Q: What does ML-GGA-PBEsol give for AuNa2 (I4/mcm)?
A: The ρ(300 K) is 13.1 μΩ-cm.

Task: estimate the ML-r²SCAN result for MgAs2 (P-3m1).
Answer: ρ(300 K) 57 μΩ-cm

Task: estimate the ML-r²SCAN result for In2BeHo2B7 (Amm2).
Answer: ρ(300 K) 13.4 μΩ-cm

Q: What does ML-r²SCAN give for Re4Cu3Sc8Sr4Sb (R3m)?
A: The ρ(300 K) is 95 μΩ-cm.